Estimated by a model fitted to DFT

Q: What does ML-predicted r2SCAN+rVV10 give for Pm-3m Pd3Sn(110) on Im-3m Nb(110)?
A: The work of separation is 4.01 J/m².

Task: estimate the ML-predicted r2SCAN+rVV10 result for Pnma NiSi(111) on Cmcm BaZnOS(001) (remark: this method failed a lab check: work of separation).
Answer: work of separation 0.94 J/m²

Task: estimate the ML-predicted r2SCAN+rVV10 result for Fm-3m DyH2(110) on Cc Cu2SiS3(010) (remark: this method failed a lab check: work of separation).
Answer: work of separation 1.76 J/m²

Q: What does ML-predicted r2SCAN+rVV10 give for Zr5Te4(110) (I4/m) on top of CrB(111) (Cmcm)?
A: The work of separation is 1.73 J/m².

Task: estimate the ML-predicted r2SCAN+rVV10 result for Sr3P2O8(0001) (R-3m) on top of BaO(100) (Fm-3m).
Answer: work of separation 0.59 J/m²

Task: estimate the ML-predicted r2SCAN+rVV10 result for CuAl2(101) (I4/mcm) on top of HfGeO4(001) (I41/a) (remark: this method failed a lab check: work of separation).
Answer: work of separation 1.25 J/m²

Task: estimate the ML-predicted r2SCAN+rVV10 result for P63/mmc Lu(10-10) on Fm-3m YSe(100).
Answer: work of separation 1.55 J/m²

Task: estimate the ML-predicted r2SCAN+rVV10 result for R-3m NaYS2(0001) on F-43m GaP(111)A.
Answer: work of separation 0.7 J/m²

Task: estimate the ML-predicted r2SCAN+rVV10 result for Fe(110) on W-ended W2B(001) (CuAl2 structure) (remark: this method has passed no lab check, and failed one on pairs that react).
Answer: work of separation 5.65 J/m²

Q: What does ML-predicted r2SCAN+rVV10 give for RuIn3(001) (P42/mnm) on top of HfO2(001) (Pbca)?
A: The work of separation is 0.91 J/m².

Q: What does ML-predicted r2SCAN+rVV10 give for BaI2(100) (Pnma) on top of ZrO2(110) (Pca21)?
A: The work of separation is 0.48 J/m².

Q: What does ML-predicted r2SCAN+rVV10 give for Fe(111) (Im-3m) on top of Mg(10-11) (P63/mmc)?
A: The work of separation is 2.51 J/m².

Task: estimate the ML-predicted r2SCAN+rVV10 result for P-3m1 TiSe2(0001) on R-3m HgIn(01-12).
Answer: work of separation 0.63 J/m²

Q: What does ML-predicted r2SCAN+rVV10 give for PtCoO2(0001) (R-3m) on top of Sb(0001) (R-3m)?
A: The work of separation is 2.98 J/m².

Q: What does ML-predicted r2SCAN+rVV10 give for La(001) in contact with B-ended ZrB2(0001) (remark: this method has passed no lab check, and failed one on pairs that react)?
A: The work of separation is 4.49 J/m².

Q: What does ML-predicted r2SCAN+rVV10 give for CaCN2(01-12) (R-3m) on top of CdF2(110) (Fm-3m)?
A: The work of separation is 1.5 J/m².

Q: What does ML-predicted r2SCAN+rVV10 give for Al(100) (Fm-3m) on top of NbTe4(110) (P4/mcc)?
A: The work of separation is 0.74 J/m².

Q: What does ML-predicted r2SCAN+rVV10 give for I4/mcm Zr2Si(101) on P-3m1 PtSe2(0001)?
A: The work of separation is 1.93 J/m².

Task: estimate the ML-predicted r2SCAN+rVV10 result for P-3m1 La2O3(0001) on R3m BaTiO3(11-20).
Answer: work of separation 1.45 J/m²

Task: estimate the ML-predicted r2SCAN+rVV10 result for Mo5Ge3(110) (I4/mcm) on top of Ta2N(11-2-1) (P-31m).
Answer: work of separation 3.83 J/m²

Q: What does ML-predicted r2SCAN+rVV10 give for ZrSi2(001) (Cmcm) on top of Cs2PbCl6(100) (Fm-3m) (remark: this method failed a lab check: work of separation)?
A: The work of separation is 0.46 J/m².

Task: estimate the ML-predicted r2SCAN+rVV10 result for TiN(001) in contact with WO3(010) (remark: this method failed a lab check: a work of adhesion's change between two substrates).
Answer: work of separation 1.24 J/m²

Task: estimate the ML-predicted r2SCAN+rVV10 result for Os(0001) in contact with rutile-type GeO2(101) (remark: this method failed a lab check: a work of adhesion's change between two substrates).
Answer: work of separation 1.91 J/m²

Task: estimate the ML-predicted r2SCAN+rVV10 result for NdMg2(111) (Fd-3m) on top of TiC(100) (Fm-3m).
Answer: work of separation 2.19 J/m²

Q: What does ML-predicted r2SCAN+rVV10 give for Os(10-10) (P63/mmc) on top of LiI(111) (Fm-3m) (remark: this method failed a lab check: work of separation)?
A: The work of separation is 0.83 J/m².

Q: What does ML-predicted r2SCAN+rVV10 give for P63/mmc WSe2(0001) on P4/nmm LaOF(001)?
A: The work of separation is 0.28 J/m².

Q: What does ML-predicted r2SCAN+rVV10 give for Co(0001) (P63/mmc) on top of Ti3O(10-11) (P-31c)?
A: The work of separation is 4.1 J/m².

Q: What does ML-predicted r2SCAN+rVV10 give for PdSi(101) (Pnma) on top of Ba3As14(011) (P21/c) (remark: this method failed a lab check: work of separation)?
A: The work of separation is 0.64 J/m².

Task: estimate the ML-predicted r2SCAN+rVV10 result for Fm-3m ZrN(100) on P-3m1 CaMg2Bi2(10-11) (remark: this method failed a lab check: work of separation).
Answer: work of separation 0.85 J/m²

Q: What does ML-predicted r2SCAN+rVV10 give for MoP(0001) (P-6m2) on top of Hf(10-11) (P63/mmc)?
A: The work of separation is 5.26 J/m².

Task: estimate the ML-predicted r2SCAN+rVV10 result for IrGe(011) (Pnma) on top of MgGeP2(100) (I-42d) (remark: this method failed a lab check: work of separation).
Answer: work of separation 1.89 J/m²

Task: estimate the ML-predicted r2SCAN+rVV10 result for Ce(001) on TaN-ended Ta2N(10−11) (ε-Fe2N structure) (remark: this method has passed no lab check, and failed one on pairs that react).
Answer: work of separation 3.08 J/m²